Estimated by a model fitted to DFT

## MgGeAs2(001)/BaSnO3(100) stack
ML-estimated r2SCAN+rVV10 results
work of separation: 1.67 J/m²

## WC(10-11)/Tc(0001) stack
ML-estimated r2SCAN+rVV10 results
work of separation: 4.92 J/m²

## Re-terminated rhenium diboride-type ReB2(0001) with a Pt(111) overlayer
ML-estimated r2SCAN+rVV10 results
remark: this method has passed no lab check, and failed one on pairs that react
work of separation: 5.66 J/m²

## P63/mmc AuSn(0001) on P6/mmm NbB2(10-11)
ML-estimated r2SCAN+rVV10 results
work of separation: 2.01 J/m²

## Ta2Se(001)/LaOBr(001) stack
ML-estimated r2SCAN+rVV10 results
remark: this method failed a lab check: work of separation
work of separation: 0.26 J/m²

## MoC(11-20)/ZrNi3(10-10) stack
ML-estimated r2SCAN+rVV10 results
work of separation: 4.47 J/m²

## Pnma Ru2Si(010) on Ibam Ba2ZnSb2(011)
ML-estimated r2SCAN+rVV10 results
remark: this method failed a lab check: work of separation
work of separation: 1.9 J/m²

## TiRe(111)/LaAsTe(001) stack
ML-estimated r2SCAN+rVV10 results
remark: this method failed a lab check: work of separation
work of separation: 2.75 J/m²

## P-31c Ti3O(10-11) on Fd-3m YNi2(100)
ML-estimated r2SCAN+rVV10 results
work of separation: 3.67 J/m²

## ZrRu(100)/GaAs(110) stack
ML-estimated r2SCAN+rVV10 results
remark: this method failed a lab check: work of separation
work of separation: 3.19 J/m²

## Ag(100)/MgB4(100) stack
ML-estimated r2SCAN+rVV10 results
remark: this method failed a lab check: work of separation
work of separation: 1.28 J/m²

## trigonal Si3N4(10-10)/PtP2(110) stack
ML-estimated r2SCAN+rVV10 results
work of separation: 1.92 J/m²

## Ti9Se2(100)/TiC(100) stack
ML-estimated r2SCAN+rVV10 results
work of separation: 3.75 J/m²

## Zr2InN(10-10)/BeS(110) stack
ML-estimated r2SCAN+rVV10 results
remark: this method failed a lab check: work of separation
work of separation: 0.85 J/m²

## F-43m YPtSb(110) on Imma Ca3GeO(121)
ML-estimated r2SCAN+rVV10 results
work of separation: 1.58 J/m²

## fcc Co(100)/Li(110) stack
ML-estimated r2SCAN+rVV10 results
work of separation: 2.14 J/m²

## AlB2(0001)/LaRu2(111) stack
ML-estimated r2SCAN+rVV10 results
work of separation: 3.56 J/m²

## Mo3Si(110)/hexagonal CdS(11-20) stack
ML-estimated r2SCAN+rVV10 results
remark: this method failed a lab check: work of separation
work of separation: 2.33 J/m²

## MnP-type NiGe(111) with a Sr(111) overlayer
ML-estimated r2SCAN+rVV10 results
remark: this method has passed no lab check, and failed one on pairs that react
work of separation: 1.92 J/m²

## Nb3B4(001)/PdSi(111) stack
ML-estimated r2SCAN+rVV10 results
work of separation: 3.81 J/m²

## NbTe4(110)/NbAu2(10-10) stack
ML-estimated r2SCAN+rVV10 results
work of separation: 2.41 J/m²

## Im-3m Mo(110) on P63mc BeO(10-10)
ML-estimated r2SCAN+rVV10 results
remark: this method failed a lab check: work of separation
work of separation: 1.33 J/m²

## Cr(100)/MnS(100) stack
ML-estimated r2SCAN+rVV10 results
remark: this method failed a lab check: work of separation
work of separation: 1.6 J/m²

## TiB2(0001)/PrMg2(111) stack
ML-estimated r2SCAN+rVV10 results
work of separation: 4.07 J/m²

## La2TiO5(001)/GaSb(110) stack
ML-estimated r2SCAN+rVV10 results
work of separation: 0.77 J/m²

## Mo2N(001)/BeF2(01-11) stack
ML-estimated r2SCAN+rVV10 results
remark: this method failed a lab check: work of separation
work of separation: 0.93 J/m²

## Ti2AlC(0001)/LaB6(111) stack
ML-estimated r2SCAN+rVV10 results
work of separation: 3.78 J/m²

## rock salt-type LiCl(110) with an Ag(111) overlayer
ML-estimated r2SCAN+rVV10 results
remark: this method failed a lab check: a work of adhesion's change between two substrates
work of separation: 0.44 J/m²

## Pnnm PtGe2(010) on P42/mnm GeO2(100)
ML-estimated r2SCAN+rVV10 results
remark: this method failed a lab check: work of separation
work of separation: 0.65 J/m²

## Ba2ZrO4(001)/SrTiO3(100) stack
ML-estimated r2SCAN+rVV10 results
work of separation: 1.23 J/m²

## Ama2 Sr2SnS4(100) on Pa-3 MgTe2(100)
ML-estimated r2SCAN+rVV10 results
work of separation: 0.37 J/m²

## shcherbinaite-type V2O5(001) with a Hf(0001) overlayer
ML-estimated r2SCAN+rVV10 results
remark: this method failed a lab check: a work of adhesion's change between two substrates
work of separation: 4.64 J/m²